crystal & space group & case & theory & ionisation energy [eV] \\
\hline
K$_5$Rb$_2$Ca$_4$Sb$_4$P$_{11}$ & P$\bar{1}$ & (100) facet & ML-r2SCAN meta-GGA & 3.27 \\
Sr2ScUS6 & P21/c & (001) surface & ML-r2SCAN meta-GGA & 4.60 \\